ML-r2SCAN+rVV10 with HSE06 band edges gives the ZnF₂(100) (P4₂/mnm)/GeAsSe(001) (Pnna) heterojunction a valence offset (film less substrate) of -3.9 eV.